Approximate values from a learned model for known or invented materials

Calculations on C on B's site in Cu2GaBS4 (I-4) (in the growth that favours it most) with ML-r2SCAN+rVV10 with HSE06 band edges (remark: further charges may be stable) yield a defect formation energy with E_F halfway between the VBM and CBM of 2.56 eV.
Calculations on a Ge dopant on a Si site (Ge(Si)) in CdSiN₂ (Pna2₁, No. 33) with an ML model of the study of a defect (r2SCAN, against HSE06's band edges) (remark: further charges may be stable) yield a mid-gap defect formation energy in the most favourable chemical-potential limit of 0.27 eV.
Calculations on a K dopant on a Ba site (K(Ba)) in BaZnSi₂As₄ (I-4, No. 82) with an ML model of the study of a defect (r2SCAN, against HSE06's band edges) (remark: further charges may be stable) yield a mid-gap defect formation energy in the most favourable chemical-potential limit of 0.01 eV.
Calculations on Pb on Bi's site in Bi14O20(SO4) (Cm) with an ML model of the study of a defect (r2SCAN, against HSE06's band edges) (remark: further charges may be stable) yield a mid-gap defect formation energy in the most favourable chemical-potential limit of 0.08 eV.
Calculations on a Zr dopant on an Y site (Zr(Y)) in YAlN₂ (Pna2₁, No. 33) with an ML model of the study of a defect (r2SCAN, against HSE06's band edges, with one trapped carrier's self-interaction removed) (remark: further charges may be stable) yield a mid-gap defect formation energy in the most favourable chemical-potential limit of -0.47 eV.
With ML-r2SCAN+rVV10 with HSE06 band edges, we obtain for a vacancy on the Se sublattice (V(Se)) in La₂MgZnSe₅ (Cmc2₁, No. 36) (growth conditions most conducive to defect formation) (remark: further charges may be stable) a defect formation energy with E_F halfway between the VBM and CBM of 0.79 eV.
With ML-r2SCAN+rVV10 with HSE06 band edges, we obtain for P on Se's site in GaSe (R3m) (in the growth that favours it most) (remark: further charges may be stable) a defect formation energy with E_F halfway between the VBM and CBM of 0.53 eV.
Calculations on a vanadium dopant on a Ga site in Ga₂Se₃ (Cc, No. 9) (growth conditions most conducive to defect formation) with ML-r2SCAN with HSE06 band edges (remark: further charges may be stable) yield a defect formation energy with E_F halfway between the VBM and CBM of 0.76 eV.